Surrogate-model predictions for materials that may not exist (not first-principles results)

KNb0.5Sb0.5O3/LaScO3 heterojunction grown on NaNbO3(001)
functional: an ML model of a dielectric-dependent hybrid + spin-orbit coupling
remark: this method failed a lab check
conduction band step from KNb0.5Sb0.5O3 to LaScO3: 1.86 eV

β-In0.5Ga1.5O3/β-AlIn0.5Ga0.5O3 heterojunction grown on β-Ga2O3(001)
functional: an ML model of a dielectric-dependent hybrid + spin-orbit coupling
remark: this method failed a lab check
conduction band step from β-In0.5Ga1.5O3 to β-AlIn0.5Ga0.5O3: 0.46 eV

BaTiO3/SrHfO3 heterojunction grown on SrTiO3(001)
functional: an ML model of a dielectric-dependent hybrid + spin-orbit coupling
remark: this method failed a lab check
conduction band step from BaTiO3 to SrHfO3: 2.35 eV

β-In0.25Ga1.75O3/β-Al1.5In0.5O3 heterojunction grown on β-AlScO3(010)
functional: an ML model of a dielectric-dependent hybrid + spin-orbit coupling
remark: this method failed a lab check
conduction band step from β-In0.25Ga1.75O3 to β-Al1.5In0.5O3: 1.08 eV